Estimates for ideal, clean interfaces

[ML-estimated r²SCAN+rVV10] P63/mmc Ti(0001) on Fd-3m LiZn(110): ideal work of separation (W_sep) = 2.8 J/m^2
[ML-estimated r²SCAN+rVV10] NaCl(100)/RuS2(100): ideal work of separation (W_sep) = 0.6 J/m^2
[ML-estimated r²SCAN+rVV10] Pna21 CdP2(010) on Fm-3m SrO(100): ideal work of separation (W_sep) = 0.54 J/m^2
[ML-estimated r²SCAN+rVV10] Pm-3m ScAl3(110) on Pm-3m RbHgF3(110) (remark: this method failed a lab check: work of separation): ideal work of separation (W_sep) = 2.83 J/m^2
[ML-estimated r²SCAN+rVV10] TiSe2(0001)/Te2O5(100) (remark: this method failed a lab check: work of separation): ideal work of separation (W_sep) = 0.22 J/m^2
[ML-estimated r²SCAN+rVV10] Li(110)/BaCO3(100) (remark: this method failed a lab check: work of separation): ideal work of separation (W_sep) = 0.73 J/m^2
[ML-estimated r²SCAN+rVV10] AlB2-type YSi2(11-20)/TlAgTe(100) (remark: this method failed a lab check: work of separation): ideal work of separation (W_sep) = 0.79 J/m^2
[ML-estimated r²SCAN+rVV10] RuO2(101)/AgInS2(110) (remark: this method failed a lab check: work of separation): ideal work of separation (W_sep) = 0.8 J/m^2
[ML-estimated r²SCAN+rVV10] Zn(0001) on B-ended TiB2(0001) (aluminium diboride structure) (remark: this method has passed no lab check, and failed one on pairs that react): separation work = 2.53 J/m^2
[ML-estimated r²SCAN+rVV10] Na(110) on W-ended W2B(001) (CuAl2 structure) (remark: this method has passed no lab check, and failed one on pairs that react): separation work = 1.65 J/m^2
[ML-estimated r²SCAN+rVV10] Pm-3n Nb3Au(100) on Fd-3m La2Sn2O7(100) (remark: this method failed a lab check: work of separation): ideal work of separation (W_sep) = 3.57 J/m^2
[ML-estimated r²SCAN+rVV10] Fd-3m ScNi2(110) on Fm-3m CaF2(110) (remark: this method failed a lab check: work of separation): ideal work of separation (W_sep) = 1.51 J/m^2
[ML-estimated r²SCAN+rVV10] Cmcm CaAg(001) on P4/nmm NdOCl(001) (remark: this method failed a lab check: work of separation): ideal work of separation (W_sep) = 0.55 J/m^2
[ML-estimated r²SCAN+rVV10] R-3 Ba2BiSbO6(11-20) on F-43m HoNiSb(110): ideal work of separation (W_sep) = 2.05 J/m^2
[ML-estimated r²SCAN+rVV10] P63/mmc Lu(10-10) on Immm Na2PtO2(011) (remark: this method failed a lab check: work of separation): ideal work of separation (W_sep) = 1.4 J/m^2
[ML-estimated r²SCAN+rVV10] W-terminated W2B(001)/Y(0001) interface (remark: this method has passed no lab check, and failed one on pairs that react): separation work = 3.62 J/m^2